trigonal NaLuCd<sub>2</sub>Te<sub>4</sub> (space group P-3m1) was studied in ML-r2SCAN, where its mean electron mass equals 0.4 electron masses.
Within ML-r2SCAN, the (10-10) surface plane of trigonal Al<sub>2</sub>ScN<sub>3</sub> (space group P-3m1) (from the bulk band edges) is found to have an ionization potential of 5.1 eV.
AlGaAs<sub>2</sub>(001) covered by HfSn was studied in ML-r2SCAN, where its interface energy equals 0.3 J/m².
Within ML-r2SCAN with HSE06 band edges, 6H-SiC(000-1) covered by ZrB<sub>2</sub> (remark: this method failed a lab check) is found to have an electron barrier of 0.2 eV.
The (01-12) surface plane of trigonal BaMgAu<sub>2</sub>Zn<sub>2</sub> (space group P-3m1) was studied in ML-r2SCAN, where its work function equals 3.2 eV.
Within ML-r2SCAN+rVV10 with HSE06 band edges, the 1L Bi<sub>2</sub>Te<sub>3</sub>/Pd(111) interface (remark: this method failed a lab check) is found to have an electron barrier of -0.4 eV.
Li and Pd on each other's sites in hexagonal LiPd<sub>5</sub> (space group P6/mmm) (charge: 0) was studied in ML-r2SCAN, where its energy to exchange two nearby atoms equals 0.4 eV.
amorphous Hf<sub>21</sub>Se<sub>79</sub> was studied in ML-r2SCAN+rVV10 (remark: a learned potential made the glass), where its Young's modulus equals 26 GPa.
CsRhS2 (space group Fddd) was studied in an ML model of an optimally tuned hybrid with spin-orbit coupling, where its estimated band gap equals 2.1 eV.
The (111) surface of TiRh4Ga3 (space group P4/mmm) was studied in ML-r2SCAN, where its surface energy equals 1.7 J/m².
amorphous Ga65Hf23W12 oxide was studied in ML-r2SCAN (remark: a learned potential made the glass), where its static dielectric constant equals 13.
The (10-14) surface plane of rhombohedral Y<sub>2</sub>NO (space group R-3m) was studied in ML-r2SCAN, where its work function equals 1.7 eV.
amorphous Ge<sub>19</sub>Sb<sub>18</sub>Se<sub>35</sub>Ta<sub>28</sub> was studied in ML-r2SCAN+rVV10 (remark: a learned potential made the glass), where its Young's modulus equals 55 GPa.
Li on the Sr site in triclinic Sr<sub>8</sub>Ga<sub>10</sub>O<sub>5</sub>(BO<sub>3</sub>)<sub>12</sub> (space group P-1) was studied in ML-DD-RSH-CAM (remark: further charges may be stable), where its transition level above valence band (0/-1) equals 2.9 eV.
The (31-1) surface plane of monoclinic Hf<sub>2</sub>SiO<sub>6</sub> (space group P2<sub>1</sub>/c) was studied in ML-r2SCAN+U, where its ionization potential equals 7.3 eV.
Within ML-r2SCAN+rVV10 with HSE06 band edges, the Re(0001)–CaWO<sub>4</sub>(001) interface is found to have an electron barrier of 1.4 eV.
In10Si5Se2S3 (space group I-42d) was studied in ML-r2SCAN, where its shear modulus equals 24 GPa.
The (110) surface plane of orthorhombic Li<sub>2</sub>ZnSnS<sub>4</sub> (space group Pmn2<sub>1</sub>) was studied in ML-r2SCAN, where its ionization potential equals 6.2 eV.
BaAg4As2 (space group P42/mnm) was studied in ML-HSE06, where its estimated band gap equals 0.0 eV.
The (110) surface plane of monoclinic PtSeI<sub>2</sub> (space group P2<sub>1</sub>/m) was studied in ML-r2SCAN+rVV10, where its surface energy equals 0.2 J/m².
Within ML-r2SCAN, the (001) surface of Ti3MoPt (space group Cmcm) is found to have a surface energy of 2.3 J/m².
Within ML-r2SCAN, monoclinic HfZrSeS<sub>5</sub> (space group Pm) is found to have an energy of formation of -1.4 eV per atom.
Within ML-HSE06 + SOC, Al0.9375Ga0.0625As0.625Sb0.375/In0.6875Ga0.3125As on InP(001) (remark: this method failed a lab check) is found to have an electron barrier from the first layer into the second of -0.9 eV.
Within ML-r2SCAN with hybrid band edges, the Si–a-Zr<sub>0.9</sub>Si<sub>0.1</sub>O<sub>2</sub> interface (remark: a learned potential made the glass; this method failed a lab check) is found to have an electron barrier of 1.2 eV.